These calculated values have been blurred a little, so none is exact

- monoclinic ZrO2, lanthanum incorporated on the zirconium sublattice next to nitrogen incorporated on the oxygen sublattice (LaZr–NO): approximate hybrid DFT (HSE06) binding energy of the complex (La(Zr) (q = -1) + N(O) (q = -1) → (La(Zr)–N(O)) (q = -2), energy released on pairing) -0.63 eV
- 2H-WSe2, oxygen incorporated on the selenium sublattice next to tantalum incorporated on the tungsten sublattice (OSe–TaW): approximate hybrid DFT (HSE06) transition level ε(0/−) measured from the VBM -0.44 eV
- diamond cubic Si (Fd-3m), Au on Si's site next to Se on Si's site: approximate hybrid DFT (HSE06) binding energy of the complex (Au(Si) (q = 0) + Se(Si) (q = +1) → (Au(Si)–Se(Si)) (q = +1), energy released on pairing) 1.88 eV
- diamond (C), substitutional germanium next to an interstitial hydrogen atom (Ge(C)–H(i)): approximate hybrid DFT (HSE06) binding energy of the complex (Ge(C) (q = 0) + H(i) (q = +1) → (Ge(C)–H(i)) (q = +1), energy released on pairing) 0.4 eV
- Ge (Fd-3m), Ru migration by the interstitial mechanism, diamond-cubic, charge 0, unpaired electrons: 2: approximate DFT (r2SCAN) migration energy (E_m) for three-dimensional transport 0.2 eV
- monoclinic HfO2, strontium incorporated on the hafnium sublattice next to an oxygen-site vacancy (SrHf–VO): approximate hybrid DFT (HSE06) (remark: at or just beyond a band edge in HSE06) transition level ε(2−/3−) measured from the VBM 5.81 eV
- 4H-SiC, carbon on the silicon site next to chlorine incorporated on the carbon sublattice (CSi–ClC): approximate hybrid DFT (HSE06) (remark: C_Si–Cl_C can rearrange into a lower defect) transition level ε(+/0) measured from the VBM 2.38 eV
- GaAs, arsenic on the gallium site next to zinc incorporated on the gallium sublattice (AsGa–ZnGa): approximate hybrid DFT (HSE06) binding energy of the complex (Fermi level in the middle of the gap, energy released on pairing) 0.19 eV